Estimates for ideal, clean interfaces

When C2/m Nb₆C₅(021) on top of Fm3̄m Yb(100) is calculated with estimated r2SCAN+rVV10, the work of interfacial separation is 2.3 J/m2.
We ran estimated r2SCAN+rVV10 on I4/mmm In(101) on Pm-3m SrTl(111) and found that its work of interfacial separation is 1.3 J/m2.
We ran estimated r2SCAN+rVV10 on V-terminated VB₂(0001) covered by Sc(0001) (remark: this method has passed no lab check, and failed one on pairs that react) and found that its work of separation (WoS) is 3.8 J/m2.
We ran estimated r2SCAN+rVV10 on Fd3̄m Pd₁₃Te₃(111) on top of P6̄m2 TaN(101̄0) and found that its work of interfacial separation is 1.8 J/m2.
We ran estimated r2SCAN+rVV10 on Fm3̄m ZrB₁₂(111) on top of Fd3̄m YRh₂(111) and found that its work of interfacial separation is 5.6 J/m2.
When Fm-3m HfB12(111) on R-3c Ti2O3(0001) is calculated with estimated r2SCAN+rVV10, the work of interfacial separation is 3.8 J/m2.
We ran estimated r2SCAN+rVV10 on Pnma SrSnO₃(010) on top of I4̄ Cu₂ZnSnSe₄(100) and found that its work of interfacial separation is 0.5 J/m2.
We ran estimated r2SCAN+rVV10 on P2₁3 RhSi(100) on top of P4₂/mnm SnO₂(100) (remark: this method failed a lab check: work of separation) and found that its work of interfacial separation is 1.7 J/m2.
We ran estimated r2SCAN+rVV10 on P4₂/mnm TiO₂(100) on top of Fm3̄m K₂O(111) and found that its work of interfacial separation is 0.5 J/m2.
We ran estimated r2SCAN+rVV10 on Pnma NiSi(011) on top of Im3̄m Mo(110) and found that its work of interfacial separation is 4 J/m2.
We ran estimated r2SCAN+rVV10 on Fm3̄m Ni(100) on top of P6₃/mmc AgAlO₂(112̄0) (remark: this method failed a lab check: work of separation) and found that its work of interfacial separation is 1.7 J/m2.
When Pm-3m FeRh(110) on Pm-3m YPd3(100) is calculated with estimated r2SCAN+rVV10, the work of interfacial separation is 3.6 J/m2.
We ran estimated r2SCAN+rVV10 on I4/mmm In(101) on top of P6₃/mmc K₃As(0001) (remark: this method failed a lab check: work of separation) and found that its work of interfacial separation is 0.7 J/m2.
We ran estimated r2SCAN+rVV10 on P6₃/mmc NbSe₂(0001) on top of Pm3̄n Nb₃Pt(111) and found that its work of interfacial separation is 2.4 J/m2.
When Pm3̄m ScPt₃(110) on top of P4₂/mnm Bi₂MgO₆(110) is calculated with estimated r2SCAN+rVV10 (remark: this method failed a lab check: work of separation), the work of interfacial separation is 4 J/m2.
When P3̄m1 Sc₂C(011̄1) on top of Fm3̄m SrO(100) is calculated with estimated r2SCAN+rVV10 (remark: this method failed a lab check: work of separation), the work of interfacial separation is 0.9 J/m2.